Approximate values: calculated results with some random noise added.

For Al on Y's site next to a vacancy of Y in cubic Y2O3 (Ia-3) (remark: the host may rearrange around Al_Y–v_Y(-1)), the (-1/-3) defect level below the bottom of the conduction band at the approximate DFT-HSE06 level of theory is about 3.79 eV.
Approximate r²SCAN+rVV10 with HSE06 band edges predicts the hole barrier from the bottom layer into the top layer for 1L-WTeS/1L-WSe2 (remark: this method failed a lab check: barrier for holes) to be about 0.23 eV.
Note on the In0.875Al0.125Sb/In0.9375Ga0.0625As0.1875Sb0.8125 heterojunction (substrate: In0.5625Ga0.4375Sb(001)) (remark: a layer has next to no gap): hole barrier from the first layer into the second layer with approximate HSE06 with spin–orbit coupling is 0.3 eV.
Applied to O-site F complexed with Y-site Zr in cubic Y2O3 (Ia-3), approximate DFT-HSE06 gives the binding energy of the complex (neutral pair from neutral constituents, > 0 is attractive) as 0.60 eV.
The value we adopt for the approximate DFT-HSE06 E(dopant in AlN) − E(dopant in GaN) of Cl_i at the AlN/GaN(0001) heterointerface (2.85 × 10¹⁴ atoms per square centimeter) is about 0.3 eV.
Note on an amorphous Ti0.62(Si,Ge)0.38 contact to Si0.5Ge0.5 with As replacing Ge at film site 7 (neighbors: 8 Ti + 1 Si, sample 1): change in electron Schottky barrier height with approximate r²SCAN (VASP, relaxed, k points: 4) is about 0.09 eV.
[approximate r²SCAN+rVV10 with HSE06 band edges] The hole barrier from the film into the substrate for the BaS(100) (Fm-3m)/PbTe(100) (Fm-3m) heterointerface is about -2.01 eV.
For Ga-site Ca complexed with Ga-site Fe in beta-Ga2O3, the (0/-1) defect level below the bottom of the conduction band at the approximate DFT-HSE06 level of theory is about 3.05 eV.
The short answer is that the approximate DFT-r2SCAN grain boundary segregation free energy for C in Pd at 900 K is about 0.01 eV.
Based on approximate DFT-HSE06, the (+6/+5) defect level above the top of the valence band for O-site N complexed with La-site Zr in hexagonal La2O3 (P-3m1) (remark: the host may rearrange around N_O–Zr_La(+6); N_O–Zr_La(+6) may not be converged; the host may rearrange around N_O–Zr_La(+5); N_O–Zr_La(+5) may not be converged) is estimated at 0.9 eV.
Next is Ni migration by the interstitial mechanism in AlN (P63mc, wurtzite, charge +2, unpaired electrons: 2), where approximate DFT-HSE06 puts the (0 0 1) in-plane migration barrier at 2.0 eV.
As for Sn on a lattice site complexed with Sn on a lattice site in diamond-cubic Ge (Fd-3m), the ΔE relative to the closest pair (lowest found, q = 0, d = 4.71 Å) with approximate DFT-r2SCAN comes out at 0.0 eV.
Within the approximate r²SCAN+rVV10 with HSE06 band edges approximation, the E_c − E_F at the interface for Ir(111) deposited on SrO(001) takes the value 3.0 eV.
With exchange and correlation described by approximate DFT-r2SCAN, the ΔE relative to the closest pair (lowest found, q = -1, d = 3.73 Å) for N-site As complexed with Ga-site Ca in wurtzite GaN (P63mc) (remark: As_N–Ca_Ga can rearrange into a lower defect) is about -0.53 eV.
If approximate r²SCAN (VASP, on a learned potential's structure, coarse mesh) is used for a (11-23) GB in Ru with S and C interstitials at sites 1 and 2 respectively, the resulting segregation energy normalized by the number of defects is about -1.41 eV.
If approximate PBE0 is used for O-site C complexed with a H interstitial defect in monoclinic ZrO2, the resulting binding energy of the complex ((C(O)-H(i))′′′ formed from C(O)′′ + H(i)′, > 0 is attractive) is about -0.3 eV.
Q: What is the approximate DFT-r2SCAN maximum E_saddle among steps that move the dopant for vacancy-assisted diffusion of substitutional Ru on Cu sites in fcc Cu? A: about 0.7 eV.
